Surrogate-model predictions

* m-ZrO2, Nb_Zr substitutional defect next to one Ba atom in place of a host Zr atom: ML-HSE06 binding energy of the +2 complex 0.16 eV
* YF3 (space group Pnma), migration of interstitial hafnium, orthorhombic, charge +2: ML-HSE06 energy barrier for diffusion (excluding formation) 1.8 eV
* InGaZnO4 (space group P2/m), substitutional Al on the In sublattice paired with a Fe atom occupying an In site, an ordered alloy: surrogate HSE06 binding energy (attraction positive) for Al_In(0) + Fe_In(+1) → Al_In–Fe_In(+1) 0.08 eV
* alpha-Ge, one Zn atom in place of a host Ge atom and the Na interstitial on neighbouring sites: surrogate HSE06 binding energy (positive if they attract) (Zn_Ge(-2) + Na_i(+1) → Zn_Ge–Na_i(-1)) 0.71 eV
* zinc-blende ZnTe, interstitial Ni directly beside interstitial N: estimated HSE06 (remark: shallow levels aren't counted) ε(+1/0) measured down from the conduction band edge 1.64 eV
* rutile SnO2, nearest-neighbor pair of an In_Sn substitution and B in place of one Sn atom: ML-estimated HSE06 (remark: shallow levels aren't counted) ε(-1/-2) measured down from the conduction band edge 1.35 eV
* wurtzite AlN, extra, interstitial N atom beside a Mg_Al substitution: ML-HSE06 (remark: shallow levels aren't counted) ε(-2/-4) above the valence band maximum 5.42 eV
* GaP, +2 state of Mn_int, zinc-blende: ML-estimated HSE06 migration barrier 0.9 eV
* GaSb-I, substitutional iodine on the antimony sublattice paired with a fluorine atom at an interstitial site: ML-predicted HSE06 binding energy when E_F lies at the conduction band's bottom 0.44 eV
* ceria (CeO2) (space group Fm-3m), Sc substituting for Ce in the first coordination shell of Hf occupying one Ce site: estimated HSE06 binding energy for all-neutral constituents 0.39 eV
* CuAu-I ordered InGaAs2 (space group P-4m2), complex of one Na atom in place of a host In atom and the Si_In substitutional defect at nearest-neighbour separation, an ordered alloy: ML-predicted HSE06 binding energy evaluated at the valence band's top 0.5 eV
* bixbyite In2O3, Ag on the In site next to Hf on the In site: ML-HSE06 energy gain upon Ag_In(+1) + Hf_In(+1) → Ag_In–Hf_In(+2) -0.16 eV
* sphalerite-type CdTe, interstitial N atom paired with Ag at a site normally held by Cd at nearest-neighbour distance: surrogate HSE06 binding energy (positive if they attract) (Ag_Cd(0) + N_i(+1) → Ag_Cd–N_i(+1)) 0.66 eV
* wurtzite GaN, F_i defect as a nearest neighbour of one Hf atom in place of a host Ga atom: ML-predicted HSE06 binding energy evaluated at the conduction band's bottom 1.03 eV
* bixbyite Sc2O3, substitutional Y on the Sc site with B substituting for Sc as its nearest neighbour: ML-HSE06 complex binding energy for total charge +2 0.6 eV
* diamond cubic Si (space group Fd-3m), Mn at an interstitial site directly beside Sb occupying one Si site: estimated HSE06 binding energy (positive if they attract) (Sb_Si(+1) + Mn_i(0) → Sb_Si–Mn_i(+1)) 0.07 eV
* 4H-SiC, lutetium on the silicon site paired with a Zn_Si substitution: surrogate HSE06 binding energy of the neutral pair 0.61 eV
* α-quartz GeO2 (space group P3121), substitutional Y on the Ge site as a nearest neighbour of the Cd-on-Ge substitution: surrogate HSE06 (remark: shallow levels aren't counted) 0/-1 level below the conduction band minimum 3.28 eV
* wurtzite ZnO, diffusing Mn interstitials with charge 0: ML-r2SCAN migration energy 0.52 eV
* monoclinic HfO2 (space group P21/c), Al_Hf-Be_Hf pair: estimated HSE06 energy lowering upon pairing, Al_Hf(0) + Be_Hf(0) → Al_Hf–Be_Hf(0) 1.5 eV
* h-BN (space group P63/mmc), nearest-neighbor pair of an extra, interstitial Co atom and Ca substituting for B: surrogate HSE06 binding energy (attraction positive) for Ca_B(-1) + Co_i(0) → Ca_B–Co_i(-1) 1.42 eV
* 2H-WSe2, nearest-neighbour configuration of one H atom in an interstitial position and one Cu atom in an interstitial position: ML-estimated HSE06 (remark: shallow levels aren't counted) thermodynamic charge transition level (+2/+1) from the valence band 0.77 eV
* rhombohedral LaAlO3, nearest-neighbor pair of a Fe_i interstitial and substitutional B on the La sublattice: surrogate HSE06 binding energy (positive if they attract) (B_La(0) + Fe_i(0) → B_La–Fe_i(0)) 1.83 eV
* rock-salt MgO, nearest-neighbour configuration of substitutional Re on the Mg site and Sc at a site normally held by Mg: estimated HSE06 (remark: shallow levels aren't counted) transition level above valence band (+1/0) 5.31 eV
* C (space group Fd-3m), vacancy-mediated yttrium diffusion, diamond-cubic, on C's site, paired with a vacancy of C, charge -1: ML-predicted r2SCAN long-range migration barrier 9.53 eV
* rhombohedral LiTaO3, N interstitial in charge state -1: ML-predicted r2SCAN migration barrier 0.88 eV
* B3 AlAs, first-neighbour pair formed by a single Sb atom replacing Al and K at an interstitial site: ML-estimated HSE06 binding energy (positive if they attract) (Sb_Al(0) + K_i(+1) + 2 e⁻ → Sb_Al–K_i(-1)) 0.36 eV
* β-Si3N4, H_i interstitial beside Zn on the Si site: ML-estimated HSE06 (remark: shallow levels aren't counted) -1/-3 charge-state transition energy above the VBM 4.8 eV
* zinc-blende GaAs, complex of a Nb_Ga substitution and Si substituting for As: ML-predicted HSE06 E_B (neutral) 1.19 eV
* wurtzite BeO, P_O with a neighbouring V_O [-1]: ML-estimated HSE06 migration energy 5.29 eV
* HfZrO4 (space group Pc), N_O substitution next to a Na_Zr substitution, an ordered alloy: ML-estimated HSE06 energy released by the reaction N_O(+2) + Na_Zr(-1) → N_O–Na_Zr(+1) 3.13 eV
* 2H-MoS2 (space group P63/mmc), first-neighbour pair formed by a vacancy left by a missing Mo atom and Be on the Mo sublattice: ML-predicted HSE06 (remark: shallow levels aren't counted) thermodynamic 0/-1 level above the valence band 0.25 eV